These calculated values have been blurred a little, so none is exact.

The short answer is that the approximate r2SCAN+rVV10 with HSE06 band edges VBM of the bottom layer relative to the top layer for an InOCl/WSi2N4 heterobilayer (remark: this method failed a lab check: barrier for holes) is 3.61 eV.
Question: For a WTe2/MoSeS heterobilayer (remark: this method failed a lab check: barrier for holes), what is the VBM of the bottom layer relative to the top layer in approximate r2SCAN+rVV10 with HSE06 band edges? Answer: -1.23 eV.
Approximate r2SCAN+rVV10 with HSE06 band edges | a MoxW1−xS2 (x = 0.5)/PtSe2 heterobilayer (remark: this method failed a lab check: barrier for holes) | VBM of the bottom layer relative to the top layer | about -0.09 eV
Q: What is the approximate r2SCAN+rVV10 with HSE06 band edges VBM of the bottom layer relative to the top layer for a HfSe3/ZrS2 heterobilayer (remark: this method failed a lab check: barrier for holes)? A: -1.1 eV.
What does approximate r2SCAN+rVV10 with HSE06 band edges give for the VBM of the bottom layer relative to the top layer of Bi2Se3 on MoSi2N4 (remark: this method failed a lab check: barrier for holes)? 0.6 eV.
Within approximate r2SCAN+rVV10 with HSE06 band edges, the VBM of the bottom layer relative to the top layer for a MoTeSe/WSeS heterobilayer (remark: this method failed a lab check: barrier for holes) comes to -0.50 eV.
In this work, the VBM of the bottom layer relative to the top layer for a Bi2Te2S/GeBi2Te4 heterobilayer (remark: this method failed a lab check: barrier for holes) at the approximate r2SCAN+rVV10 with HSE06 band edges level is 0.54 eV.
System: a GaTe/SnS2 heterobilayer (remark: this method failed a lab check: barrier for holes); functional: approximate r2SCAN+rVV10 with HSE06 band edges; VBM of the bottom layer relative to the top layer: about -1.1 eV.
The predicted VBM of the bottom layer relative to the top layer for a PtS2/MoSTe heterobilayer (remark: this method failed a lab check: barrier for holes), using approximate r2SCAN+rVV10 with HSE06 band edges, is 1.69 eV.
System: a LaOBr/MoSi2N4 heterobilayer (remark: this method failed a lab check: barrier for holes); functional: approximate r2SCAN+rVV10 with HSE06 band edges; VBM of the bottom layer relative to the top layer: about 2.05 eV.
For a CaI2/BiBrTe heterobilayer (remark: this method failed a lab check: barrier for holes), we find the approximate r2SCAN+rVV10 with HSE06 band edges VBM of the bottom layer relative to the top layer to be 1.3 eV.
In approximate r2SCAN+rVV10 with HSE06 band edges, the VBM of the bottom layer relative to the top layer associated with an In2Se3-tet/GeI2 heterobilayer (remark: this method failed a lab check: barrier for holes) is -0.59 eV.
The approximate r2SCAN+rVV10 with HSE06 band edges value of the VBM of the bottom layer relative to the top layer for a PtTeSe/InSe heterobilayer (remark: this method failed a lab check: barrier for holes) is -0.41 eV.
Method: approximate r2SCAN+rVV10 with HSE06 band edges; property: VBM of the bottom layer relative to the top layer; structure: a HfNBr/phosphorene heterobilayer (remark: this method failed a lab check: barrier for holes); value: 1.54 eV.
